According to ML-r2SCAN with hybrid band edges, ZrₓSi₁₋ₓO₂ (x = 0.7) on a 4H-SiC substrate (remark: a learned potential made the glass; this method failed a lab check) has an electron barrier of 0.91 eV.
According to ML-r2SCAN+U, Rb₄Tl₂Mo₃F₁₈ (Imma, no. 74) has an electron effective mass of 2.9 electron masses.